Estimated by a model fitted to DFT

compound	theory	separation work [J/m^2]
Sn(110) on top of FeAl<sub>6</sub>(001)	ML-estimated r2SCAN+rVV10	1.76